Output of a DFT surrogate for known or invented materials (not first-principles results):

Q: What does ML-DFT-r2SCAN give for HfSc in P-3m1?
A: The estimated E_gap is 0.00 eV.

Task: estimate the ML-r²SCAN+U result for Mg7Mo16O32Pd in I-42m.
Answer: estimated E_gap 1.36 eV

Task: estimate the ML-DFT-r2SCAN result for LaYPd3 in Cmcm.
Answer: estimated E_gap 0.00 eV

Task: estimate the ML-DFT-r2SCAN result for PtSiZn in P42/mmc.
Answer: estimated E_gap 0.00 eV